FeTi6SbO16 (P2) / ML-r²SCAN+U / estimated band-gap energy: 2.6 eV
Cs4YU3S8 (I-4) / ML-r²SCAN+rVV10 / estimated band-gap energy: 0.1 eV
Nd2Mn2GaGeSi2 (Amm2) / ML-r²SCAN (remark: 4f levels left out) / estimated band-gap energy: 0.0 eV
RbSb3S5 (P2_1/c) / ML-r²SCAN+rVV10 / estimated band-gap energy: 1.8 eV
RbAsPaTe3 (Cmcm) / ML-r²SCAN+rVV10 / estimated band-gap energy: 0.4 eV
NiGaS2Cl (P222_1) / ML-r²SCAN+rVV10 / estimated band-gap energy: 1.1 eV
BiGe2Te4 (Cmcm) / ML-r²SCAN+rVV10 / estimated band-gap energy: 0.0 eV
Ti3B2MoP4O2 (P-43m) / ML-r²SCAN / estimated band-gap energy: 0.0 eV
Cu3InSnS4 (P2_1/m) / ML-r²SCAN / estimated band-gap energy: 0.6 eV
Ba2CuZn2 (Amm2) / ML-r²SCAN / estimated band-gap energy: 0.0 eV
LaRh2Ir2Ge4 (C2/m) / ML-SCAN / estimated band-gap energy: 0.0 eV
Li3HgBr2F6 (P6_3/m) / ML-r²SCAN+U / estimated band-gap energy: 0.0 eV